Machine-learning estimates (not simulated directly).

According to an ML model of a dielectric-dependent hybrid + spin-orbit coupling, the Sr0.5Ca0.5SnO3/KNbO3 heterojunction (substrate: NdScO3(001)) (remark: this method failed a lab check) has an electron barrier from the first layer into the second of -0.96 eV.